Estimates from a network trained on simulations:

Task: estimate the ML-r2SCAN result for monoclinic Ge2 S3 Sb1 Sc6 [C2/m, #12].
Answer: estimated energy gap 0.00 eV

Task: estimate the ML-r2SCAN with hybrid band edges result for the GaAs/amorphous Y0.7Ti0.3O1.41N0.16 interface (remark: a learned potential made the glass; this method failed a lab check).
Answer: conduction band discontinuity (barrier for electrons) 1.49 eV